Surrogate-model predictions

- NbAu₂ (101̄0) (P6/mmm)/AgBr (100) (Fm3̄m): ML-predicted r2SCAN+rVV10 (remark: this method failed a lab check: work of separation) work of interfacial separation 2 J/m^2
- MgB₂ (101̄0) (P6/mmm)/TbZn (100) (Pm3̄m): ML-predicted r2SCAN+rVV10 work of interfacial separation 3.6 J/m^2
- Pm-3m Ti3AlC(110) on C2/c LiTa3O8(110): ML-predicted r2SCAN+rVV10 (remark: this method failed a lab check: work of separation) work of interfacial separation 3.1 J/m^2
- ScPtSb (110) (F4̄3m)/InSb (100) (F4̄3m): ML-predicted r2SCAN+rVV10 work of interfacial separation 1.3 J/m^2
- P213 CoSi(110) on Cmcm ZrSi2(010): ML-predicted r2SCAN+rVV10 work of interfacial separation 3.4 J/m^2
- Fm-3m MnO(100) on I4/mcm CsN3(112): ML-predicted r2SCAN+rVV10 work of interfacial separation 0.6 J/m^2
- P6/mmm SrPd5(0001) on R-3m MgB9N(0001): ML-predicted r2SCAN+rVV10 (remark: this method failed a lab check: work of separation) work of interfacial separation 3.9 J/m^2
- WN (101̄0) (P6̄m2)/NaBiO₃ (0001) (R3̄): ML-predicted r2SCAN+rVV10 (remark: this method failed a lab check: work of separation) work of interfacial separation 0.4 J/m^2
- RbBr (110) (Fm3̄m)/NaLuS₂ (0001) (R3̄m): ML-predicted r2SCAN+rVV10 work of interfacial separation 0.7 J/m^2
- AgGaTe₂ (101) (I4̄2d)/YPO₄ (100) (I4₁/amd): ML-predicted r2SCAN+rVV10 work of interfacial separation 0.3 J/m^2
- P63/mmc Re(10-10) on C2/c LaNbO4(110): ML-predicted r2SCAN+rVV10 (remark: this method failed a lab check: work of separation) work of interfacial separation 1.3 J/m^2
- Ca₃VN₃ (010) (Cmcm)/Ca₃BN₃ (110) (P4/mmm): ML-predicted r2SCAN+rVV10 work of interfacial separation 1.8 J/m^2